Estimates for ideal, clean interfaces

[ML-estimated r2SCAN+rVV10] TaN (101̄0) (P6̄2m) on top of FeAs₂ (010) (remark: this method failed a lab check: work of separation): interfacial work of separation = 3.32 J/m²
[ML-estimated r2SCAN+rVV10] Zr₂InN (0001) on top of PbS (100) (remark: this method failed a lab check: work of separation): interfacial work of separation = 3.23 J/m²
[ML-estimated r2SCAN+rVV10] Ag (111) on top of InP (111)A (remark: this method failed a lab check: work of separation): interfacial work of separation = 1.18 J/m²
[ML-estimated r2SCAN+rVV10] cubic CdSe (110) on top of NdAlO₃ (112̄0): interfacial work of separation = 0.69 J/m²
[ML-estimated r2SCAN+rVV10] Pd (001)/Ti₂N (110) (anti-rutile type) (remark: this method has passed no lab check, and failed one on pairs that react): interfacial work of separation = 4.49 J/m²
[ML-estimated r2SCAN+rVV10] Pm-3m NbRh3(111) on P63/mmc Dy(10-10): interfacial work of separation = 3.63 J/m²
[ML-estimated r2SCAN+rVV10] YB₂ (112̄0) on top of ZrSi₂ (001): interfacial work of separation = 2.24 J/m²
[ML-estimated r2SCAN+rVV10] Pt₆Si₅ (001) on top of CaCrO₄ (110) (remark: this method failed a lab check: work of separation): interfacial work of separation = 0.98 J/m²
[ML-estimated r2SCAN+rVV10] Pm-3m KTaO3(110) on Pnma CaH2(011): interfacial work of separation = 1 J/m²
[ML-estimated r2SCAN+rVV10] YB₁₂ (100) on top of LaRu₂ (110): interfacial work of separation = 4.39 J/m²
[ML-estimated r2SCAN+rVV10] NbAs (001) on top of Co₂MnGa (100): interfacial work of separation = 4.49 J/m²
[ML-estimated r2SCAN+rVV10] TiSi₂ (001) (Fddd) on top of SrPd₅ (0001): interfacial work of separation = 4.21 J/m²
[ML-estimated r2SCAN+rVV10] V (110)/ZrSi (210) (FeB type) (remark: this method has passed no lab check, and failed one on pairs that react): interfacial work of separation = 3.8 J/m²
[ML-estimated r2SCAN+rVV10] Nb₃Te (111) on top of DyH₂ (111): interfacial work of separation = 2.23 J/m²
[ML-estimated r2SCAN+rVV10] YN (100) on top of SrTiO₃ (100): interfacial work of separation = 1.43 J/m²
[ML-estimated r2SCAN+rVV10] Nb (110)/CdF₂ (111) (fluorite type) (remark: this method failed a lab check: a work of adhesion's change between two substrates): interfacial work of separation = 1.98 J/m²
[ML-estimated r2SCAN+rVV10] CsAgO (110) on top of V₂O₅ (001): interfacial work of separation = 0.64 J/m²
[ML-estimated r2SCAN+rVV10] Sr (111)/C (0001) (graphite structure) (remark: this method failed its lab check): interfacial work of separation = 0.68 J/m²
[ML-estimated r2SCAN+rVV10] Ta₄AlC₃ (0001) on top of Ti₃InN (100): interfacial work of separation = 3.94 J/m²
[ML-estimated r2SCAN+rVV10] LaZn (111) on top of LaMg₂ (111): interfacial work of separation = 1.78 J/m²
[ML-estimated r2SCAN+rVV10] Hf (0001)/WSi₂ (101) (molybdenum disilicide type) (remark: this method has passed no lab check, and failed one on pairs that react): interfacial work of separation = 4.21 J/m²
[ML-estimated r2SCAN+rVV10] Pmmn Cu3Al(001) on P4/mmm NbIr(101): interfacial work of separation = 3.76 J/m²
[ML-estimated r2SCAN+rVV10] Cr₃C₂ (100) on top of Sr₂Ru₃O₁₀ (101̄): interfacial work of separation = 5.05 J/m²
[ML-estimated r2SCAN+rVV10] FePt (001) on top of Ni₂B (110): interfacial work of separation = 4.48 J/m²
[ML-estimated r2SCAN+rVV10] FeAl₆ (001) on top of MgH₂ (110) (remark: this method failed a lab check: work of separation): interfacial work of separation = 0.91 J/m²
[ML-estimated r2SCAN+rVV10] Zr₃GeO₈ (001) on top of ScTaO₄ (010): interfacial work of separation = 2.44 J/m²
[ML-estimated r2SCAN+rVV10] PdGe (101) on top of Nb₃Se₄ (112̄0): interfacial work of separation = 1.27 J/m²
[ML-estimated r2SCAN+rVV10] TiAl (101)/Nb-terminated NbB₂ (0001) (aluminium diboride type) (remark: this method has passed no lab check, and failed one on pairs that react): interfacial work of separation = 4.51 J/m²
[ML-estimated r2SCAN+rVV10] Cmcm FeAl6(111) on Pm-3n V3Sb(100): interfacial work of separation = 3.62 J/m²
[ML-estimated r2SCAN+rVV10] Mo₅Si₃ (110) on top of CrB (111): interfacial work of separation = 4.71 J/m²
[ML-estimated r2SCAN+rVV10] Co₂MnAl (110) on top of Ti (0001): interfacial work of separation = 4.74 J/m²
[ML-estimated r2SCAN+rVV10] Gd₂BiO₂ (101) on top of Ru₇B₃ (101̄0): interfacial work of separation = 2.35 J/m²